Within ML-r2SCAN+U, rhombohedral Ni<sub>2</sub>PdGeO<sub>6</sub> in R3 (300 K) is found to have a median τ of heat-carrying phonons of 22.0 ps.
monoclinic PbV<sub>4</sub>O<sub>12</sub> in C2 (300 K) was studied in ML-r²SCAN, where its median τ of heat-carrying phonons equals 0.98 ps.
Within ML-r²SCAN, orthorhombic In<sub>4</sub>Te<sub>3</sub> in Pnnm (300 K) is found to have a median τ of heat-carrying phonons of 17.1 ps.
Within ML-r2SCAN+rVV10, orthorhombic BaYAgS<sub>3</sub> in Cmcm (300 K) is found to have a median τ of heat-carrying phonons of 9.3 ps.
Within ML-r²SCAN, tetragonal Ba<sub>2</sub>TiO<sub>4</sub> in I4/mmm (300 K) is found to have a median τ of heat-carrying phonons of 7.6 ps.
Within ML-r²SCAN, Na5Ti3Si2B5O20 in P3m1 (at 300 K) is found to have a median τ of heat-carrying phonons of 3.48 ps.
Within ML-r2SCAN+rVV10, Al4PAs3 in P-43m (at 300 K) is found to have a median τ of heat-carrying phonons of 115 ps.
Within ML-r2SCAN+rVV10, monoclinic Rb<sub>2</sub>P<sub>3</sub>Cu<sub>2</sub>As<sub>2</sub>S<sub>10</sub> in C2/m (300 K) is found to have a median τ of heat-carrying phonons of 5.6 ps.
triclinic BaSr<sub>2</sub>InO<sub>5</sub> in P1 (300 K) was studied in ML-r2SCAN+U, where its median τ of heat-carrying phonons equals 6.9 ps.
monoclinic ordered Hg<sub>0.5</sub>Zn<sub>0.5</sub>Se in Cm (300 K) was studied in ML-r2SCAN+rVV10, where its median τ of heat-carrying phonons equals 4.02 ps.
Within ML-r2SCAN+rVV10, monoclinic TlBiO<sub>2</sub> in C2/c (300 K) is found to have a median τ of heat-carrying phonons of 10.6 ps.
Within ML-r2SCAN+rVV10, rhombohedral Y<sub>2</sub>SnTe<sub>4</sub> in R-3m (300 K) is found to have a median τ of heat-carrying phonons of 13.1 ps.
Within ML-r²SCAN, NaBrO4·H2O in C2/c, no. 15 (300 K) is found to have a median τ of heat-carrying phonons of 2.98 ps.
Within ML-r2SCAN+U, trigonal NaNiIrF<sub>6</sub> in P-31c (300 K) is found to have a median τ of heat-carrying phonons of 8.6 ps.
rhombohedral Al<sub>7</sub>Te<sub>10</sub> in R32 (300 K) was studied in ML-r2SCAN+rVV10, where its median τ of heat-carrying phonons equals 53 ps.
Within ML-r2SCAN+rVV10, NaYSe2 in R-3m (at 300 K) is found to have a median τ of heat-carrying phonons of 7.8 ps.
Within ML-r²SCAN, trigonal SrCaZnF<sub>6</sub> in P-31c (300 K) is found to have a median τ of heat-carrying phonons of 5.1 ps.
Within ML-r2SCAN+U, orthorhombic RaCe<sub>2</sub>O<sub>4</sub> in Pnma (300 K) is found to have a median τ of heat-carrying phonons of 8.6 ps.
orthorhombic Hf<sub>7</sub>MoF<sub>32</sub> in Pmma (300 K) was studied in ML-r²SCAN, where its median τ of heat-carrying phonons equals 3.47 ps.
orthorhombic Sr<sub>2</sub>CoGaO<sub>5</sub> in Ima2 (300 K) was studied in ML-r2SCAN+U, where its median τ of heat-carrying phonons equals 4.4 ps.
Within ML-r²SCAN, Ba2Y(BO3)2Cl in C2/c (at 300 K) is found to have a median τ of heat-carrying phonons of 4.7 ps.
monoclinic AuP<sub>3</sub> in C2/m (300 K) was studied in ML-r²SCAN, where its median τ of heat-carrying phonons equals 14.6 ps.
Within ML-r2SCAN+rVV10, cubic ordered Mg<sub>4.5</sub>Zn<sub>2.5</sub>Mn<sub>3</sub>O<sub>10</sub> in P-43m (300 K) is found to have a median τ of heat-carrying phonons of 32.9 ps.
Within ML-r²SCAN, orthorhombic SrCa<sub>5</sub>Si<sub>3</sub> in Cmcm (300 K) is found to have a median τ of heat-carrying phonons of 4.01 ps.
Within ML-r2SCAN+rVV10, monoclinic K<sub>2</sub>SbBr<sub>5</sub> in C2 (300 K) is found to have a median τ of heat-carrying phonons of 3.25 ps.
Within ML-r2SCAN+U, YMn4SbTeO12 in C2/c, no. 15 (300 K) is found to have a median τ of heat-carrying phonons of 9.6 ps.
Ba3NaZnInP4 in P-1 (at 300 K) was studied in ML-r²SCAN, where its median τ of heat-carrying phonons equals 15.1 ps.
Within ML-r2SCAN+rVV10, orthorhombic ordered Ba<sub>1.5</sub>Ca<sub>1.5</sub>InP<sub>3</sub> in Pnma (300 K) is found to have a median τ of heat-carrying phonons of 14.3 ps.
monoclinic ZnSeO<sub>4</sub> in P2/c (300 K) was studied in ML-r²SCAN, where its median τ of heat-carrying phonons equals 5.3 ps.
triclinic Ge<sub>2</sub>MnInO<sub>5</sub> in P1 (300 K) was studied in ML-r2SCAN+U, where its median τ of heat-carrying phonons equals 10.7 ps.
Within ML-r2SCAN+U, orthorhombic FrMnInF<sub>6</sub> in Imma (300 K) is found to have a median τ of heat-carrying phonons of 1.62 ps.
Within ML-r²SCAN, tetragonal AgMg<sub>2</sub>GaS<sub>4</sub> in I-42m (300 K) is found to have a median τ of heat-carrying phonons of 21.3 ps.